# Estimates from a network trained on simulations for possibly hypothetical materials

| crystal | method | remark | electron barrier height [eV] |
|---|---|---|---|
| hexagonal YSi$_{2}$(10$\bar{1}$0)/cubic AlAs(110) interface | ML-r2SCAN+rVV10 with HSE06 band edges | this method failed a lab check | 0.84 |
| P213 PdGa(100) on I41/a AgTcO4(001) | ML-r2SCAN+rVV10 with HSE06 band edges | this method failed a lab check | 0.25 |
| hexagonal PtSb(10$\bar{1}$0)/triclinic HfZrO$_{4}$(101) [baddeleyite (-101)] interface | ML-r2SCAN+rVV10 with HSE06 band edges | this method failed a lab check | 2.12 |
| cubic Ti$_{3}$AlC(100)/cubic AlP(110) interface | ML-r2SCAN+rVV10 with HSE06 band edges | this method failed a lab check | 0.54 |